Learned estimates of DFT results for known or invented materials

compound; space group; method; predicted energy gap [eV]
Ba9Ag2Cd4O14; C2/m; ML-DD-r²SCANH with spin-orbit coupling; 3.63
Rb4B4SeS7; Pna21; ML-HSE; 3.86
Cd(Ge5H3O2N2)(N3); P21/c; ML-DD-r²SCANH with spin-orbit coupling; 4.61
K2HfF6; P-3m1; ML-HSE; 9.50
Ag2Te2O7; P21/c; ML-HSE; 0.93
TiFeMnZn; F-43m; ML-HSE; 0.00
CaPH; R3m; ML-HSE; 1.49
Tl2LiPuCl6; P-3m1; ML-HSE; 3.50
CsKH2Cl4; I422; ML-HSE; 6.82
ZnGa2ZrN4; P4/mmm; ML-GW (G0W0@r²SCAN); 1.07
Rb2LaFeO4; P2/m; ML-HSE; 3.61
GdBiV2O8; I-4m2; ML-DD-r²SCANH; 4.62